Approximate values from a learned model for possibly hypothetical materials (not calculations):

ML-r2SCAN+U on a learned potential's paths predicts that migration of the oxygen interstitial in Ba$_{3}$Mn$_{2}$O$_{6}$ (I4/mmm) (path: the easiest) has a migration barrier E$_{m}$ of 1.14 eV.
ML-HSE06 on a learned potential's paths predicts that migration of the magnesium interstitial in GeMgN$_{2}$ (Pna2$_{1}$) (ion charge: 2, path: the easiest) has a migration barrier E$_{m}$ of 0.60 eV.